Surrogate-model predictions

formula, symmetry, system, theory, remark, result
silicon, -, Be at a Si site paired with a Na interstitial, ML-predicted HSE06, -, Fermi-level-dependent binding energy at the conduction band's bottom 0.95 eV
GaSb, -, "+1 state of Li_Ga–V_Ga pair, zinc-blende", estimated HSE06, -, migration energy 1.32 eV
litharge-type SnO, -, complex of a Mo_Sn substitution and a carbon interstitial, surrogate HSE06, -, complex binding energy for total charge +1 0.68 eV
wurtzite GaN, -, Ag(i) in charge state +1, ML-predicted r2SCAN, -, rate-limiting migration barrier 0.86 eV
hexagonal BN, -, Li interstitial beside a Se atom occupying a N site, ML-predicted HSE06, -, binding energy (attraction positive) for Se_N(+1) + Li_i(+1) → Se_N–Li_i(+2) -1.08 eV
zinc-blende InP, -, Ge(i) in charge state 0, ML-HSE06, -, long-range migration barrier 0.93 eV
alpha-Al2O3, R-3c, Cl on O's site next to Si on O's site, ML-estimated HSE06, shallow levels aren't counted, transition level above valence band (+7/+5) 1.07 eV
bixbyite In2O3, Ia-3, substitutional sulfur on the oxygen sublattice next to a fluorine atom at an interstitial site, surrogate HSE06, -, binding energy (positive if they attract) (S_O(+2) + F_i(-1) → S_O–F_i(+1)) 1.32 eV
α-quartz SiO2, -, Al on Si's site next to interstitial Li, surrogate HSE06, shallow levels aren't counted, CBM-referenced depth of ε(+1/0) 7.47 eV
monoclinic HfO2, -, W occupying one Hf site next to Be at a site normally held by Hf, surrogate HSE06, shallow levels aren't counted, -1/-2 charge-state transition energy above the VBM 4.08 eV
w-AlN, -, interstitial potassium beside a Mo_Al substitution, estimated HSE06, shallow levels aren't counted, +2/+1 charge-state transition energy above the VBM 2.69 eV
4H-silicon carbide, -, Sb on the Si site complexed with vanadium on the Si site, ML-estimated HSE, shallow levels aren't counted, transition level above valence band (+2/+1) 0.63 eV